{"compound": "U3ZnTl4O12", "space_group": "Im-3m", "method": "ML-DFT (r2SCAN)", "m_dh* [m_0]": 2.99}
{"compound": "InSr3P3", "space_group": "Pnma", "method": "ML-r2SCAN+rVV10", "m_dh* [m_0]": 0.96}
{"compound": "NiTlRbCl6", "space_group": "P-31c", "method": "ML-r2SCAN+U", "m_dh* [m_0]": 14.6}
{"compound": "CoZn2O4", "space_group": "P4_122", "method": "ML-r2SCAN+U", "m_dh* [m_0]": 5.4}